These calculated values have been blurred a little, so none is exact.

Modelling the Li_Zn–Al_Zn center in wurtzite ZnO with approximate r²SCAN, one finds that the lowest energy found at a separation of 4.56 Å relative to the nearest-neighbor pair (charge state 0) is 0.1 eV.
[approximate r²SCAN] The E_seg (from bulk Ge) for Cl as an interstitial at the interface of Ge on Si(110) (1.59×10¹⁴ per cm²) (remark: another sort of site lies lower) is -0.05 eV.
With exchange and correlation described by approximate r²SCAN+rVV10 with HSE06 band edges, the VBO (bottom layer relative to the top layer) for 1L-GaS/1L-GaTe (remark: this method failed a lab check: barrier for holes) is about 1.30 eV.
For the GaAs0.625Sb0.375/AlAs0.75Sb0.25 heterojunction, (001) orientation, at the in-plane lattice constant of InP, approximate HSE06 with spin–orbit coupling gives the VBO (first layer relative to the second layer) as about 0.5 eV.
For the Al impurity with 2 titanium and 6 silicon neighbours in a cavity of the amorphous Ti0.50Si0.50 overlayer contacting the Si substrate (site 1 of wide sample 3), we find the approximate r²SCAN (VASP, relaxed, k points: 3) segregation energy ΔE_seg vs. bulk to be about -0.73 eV.
Checked the approximate r²SCAN (+1/0) CTL above the VBM for the Mg_Si–As_Si center in quartz (SiO2) (No. 154) (remark: the host may rearrange around As_Si–Mg_Si(+1)) and got about 0.31 eV.
Approximate HSE binding energy of the complex (energy released on pairing) for Fermi energy at mid-gap for Sc on Zr's site next to Sc on Zr's site in monoclinic ZrO2 (P21/c): -0.25 eV.
The approximate HSE value of the metastable (+3/+2) CTL above the VBM for N on O's site next to interstitial F in monoclinic ZrO2 (P21/c) (remark: N_O–F_i(+3) can rearrange into a lower defect; the host may rearrange around N_O–F_i(+3); N_O–F_i can rearrange into a lower defect) is 1.86 eV.
What does approximate HSE give for the binding energy of the complex (energy released on pairing) for neutral pair from neutral constituents of the V_Cd–In_Cd center in zinc-blende CdTe (No. 216)? 0.90 eV.
This section concerns 1L-Bi2Te2Se/1L-ZrNBr (remark: this method failed a lab check: barrier for holes), whose VBO (bottom layer relative to the top layer) in approximate r²SCAN+rVV10 with HSE06 band edges is -1.44 eV.
For the E_m in the (0 0 1) plane of Cr_i diffusion in ordered zinc-blende InGaAs2 (No. 115, charge state +1, unpaired electrons: 5), approximate r²SCAN yields about 0.44 eV.
